Every entry in this file is a machine-learned estimate of what the listed functional would return, not a calculated or measured result. Some random noise has been added.

Question: For the B interstitial in the interfacial region of amorphous Ga2O3/Si(001) (remark: an idealized interface; a learned potential made the glass), what is the segregation energy (best interface site versus semiconductor bulk, negative values favour pile-up) in estimated r2SCAN? Answer: about -1.88 eV.
System: one Pd atom in place of a host Sr atom with Y occupying one Sr site as its nearest neighbour in tetragonal SrTiO3 (remark: all defects neutral); functional: estimated HSE06; pair binding energy: about 0.66 eV.
Next is substitutional In on the Si site where amorphous Hf0.5Zr0.5O1.45N0.36 meets Si(001) (remark: an idealized interface; a learned potential made the glass), where estimated r2SCAN puts the interface segregation energy (referenced to the dopant inside the semiconductor, negative if the best interface site attracts it) at -0.5 eV.
The predicted dopant segregation energy for an extra Li atom between lattice sites located at the Si(001)/amorphous Zn0.7Zr0.3O1.3 boundary (remark: an idealized interface; a learned potential made the glass), using estimated r2SCAN, is -1.4 eV.
Based on estimated r2SCAN, the dopant segregation energy (best interface site relative to the semiconductor interior, negative if the interface is preferred) for a single Cr interstitial at the Ge(001) face beneath a layer of YGa (remark: an idealized interface) is estimated at about -2.1 eV.
For a system consisting of one Fe atom in an interstitial position adjacent to W on the Ge sublattice in SiGe, the estimated HSE06 pair binding energy (neutral charge states, negative if unbound) is about 1.7 eV.
Within the estimated r2SCAN approximation, the bulk-to-interface transfer energy (dopant energy at the best interface site minus that in the semiconductor) for a single W interstitial placed at the Ti3Cu4 (relaxed from COD 1525233)-on-Si(001) interface (remark: an idealized interface) takes the value about -2.22 eV.
What does estimated HSE06 give for the defect-pair binding energy of the O monovacancy directly beside the Nb-on-Y substitution in bixbyite Y2O3 (remark: all defects neutral)? 0.3 eV.
